Rough figures, taken from calculations and perturbed at random

We ran approximate HSE06 on Ge on Si's site next to N on O's site in alpha-quartz SiO2 and found that its +1/0 level relative to the VBM is 1.62 eV.

We ran approximate HSE06 on Ge substituting for C immediately neighbouring the C vacancy in C (space group Fd-3m) and found that its thermodynamic +1/0 level above the valence band is 0.4 eV.

We ran approximate HSE06 on substitutional Sc on the Hf site next to substitutional Ba on the Hf site in monoclinic HfO2 (remark: the host may rearrange around Ba_Hf–Sc_Hf(-1)) and found that its -1/-3 thermodynamic level (from VBM) is 2.33 eV.

We ran approximate HSE06 on a nearest-neighbor pair of substitutional Sr on the Zr sublattice and N replacing an O atom in monoclinic ZrO2 (remark: N_O–Sr_Zr(0) has rearranged away from the named sites; the host may rearrange around N_O–Sr_Zr(0)) and found that its 0/-1 ionization level above the VBM is 2.76 eV.

When Hf on the Al site next to a Mg_Al substitution in θ-Al2O3 (space group C2/m) is calculated with approximate HSE06, the transition level above valence band (+1/0) is 0.25 eV.

We ran approximate HSE06 on a boron atom occupying a silicon site in HfSiO4 (space group I41/amd) and found that its thermodynamic charge transition level (+1/0) from the valence band is 0.31 eV.